# Approximate values from a learned model for real and hypothetical materials (not first-principles results)

ML-r²SCAN predicts that a (001) slab of La2NiBi6 (P-4m2) has a specific surface energy of 0.52 J/m^2.

an ML model of a dielectric-dependent hybrid with spin–orbit coupling gives the β-In0.5Al1.5O3/β-Al1.25In0.5Ga0.25O3 heterojunction grown on β-AlGaO3(−201) (remark: this method failed a lab check) a VBM of β-Al1.5In0.5O3 relative to β-Al1.25In0.5Ga0.25O3 of -0.16 eV.

ML-r²SCAN predicts that Co86Zr7Si7 metallic glass (remark: a learned potential made the glass; the modulus is about 15% above a fully relaxed glass's) has a Young's modulus of 154 GPa.

an ML model of a learned potential predicts that a-Ge20As27Te45Se8 has a mass density (ρ) of 5.05 g cm⁻³.

ML-r2SCAN+rVV10 gives the TaP(001) (I4_1md)/AlF3(01-12) (R-3c) interface (remark: this method failed a lab check) a work of separation (WoS) of 1.33 J/m^2.

ML-HSE06 with spin–orbit coupling gives AlP/Al0.6875Ga0.3125P on GaAs(001) (remark: this method failed a lab check) a CBM of Al0.6875Ga0.3125P relative to AlP of 0.14 eV.

ML-r2SCAN+rVV10 with HSE06 band edges predicts that monolayer PdS2 on VN(100) (remark: this method failed a lab check) has an electron injection barrier of 0.43 eV.

an ML model of a dielectric-dependent hybrid with spin–orbit coupling gives the LaAlO3/PbZrO3 heterojunction grown on LaAl0.75Sc0.25O3(001) (remark: this method failed a lab check) a CBM of PbZrO3 relative to LaAlO3 of -1.36 eV.

ML-r2SCAN+rVV10 gives the Sc(10-10)–BiOI monolayer interface a Wad (unrelaxed) of 1.36 J/m^2.

ML-r2SCAN with HSE06 band edges gives LaCu2 on Si(001), with Ir segregation (remark: this method failed a lab check) an electron injection barrier of 0.31 eV.

ML-DD-RSH-CAM predicts that a thallium-for-strontium substitution in Sr2(NO3)(OH)3 (P-62m) (remark: further charges may be stable) has a (0/-) charge transition level above the VBM of 4.11 eV.

ML-r²SCAN predicts that a neutral oxygen monovacancy in C11H9N3O2 (P2_1) (under oxygen-rich conditions) has an energy of formation of 1.92 eV.